Rb$_{2}$MgAuAs [#63] by ML-r2SCAN => effective mass of electrons 0.4 m₀
CsAlSe$_{2}$ [#15], (010) facet by ML-r2SCAN => VBM depth below vacuum 4.7 eV
ZnS [Cmcm], (131) surface, from the bulk band edges by ML-HSE06 => VBM depth below vacuum 6.4 eV
Sr$_{3}$Ba$_{2}$Sb$_{3}$ [#193] by ML-r²SCAN+rVV10 => estimated electronic band gap 0.0 eV
Pd(111) bonded to MgF$_{2}$(101) by ML-r²SCAN+rVV10 with HSE06 band edges => φ$_{Bn}$ 3.9 eV
KVOBr$_{4}$ [#5] by ML-r²SCAN+rVV10 => effective mass of electrons 3 m₀
CsGe$_{2}$N$_{3}$ [#36] by ML-DD-r²SCANH with spin-orbit coupling => estimated electronic band gap 3.7 eV
GdNiSn$_{2}$ [#62] by ML-r2SCAN => plasma energy ħω_p 2.8 eV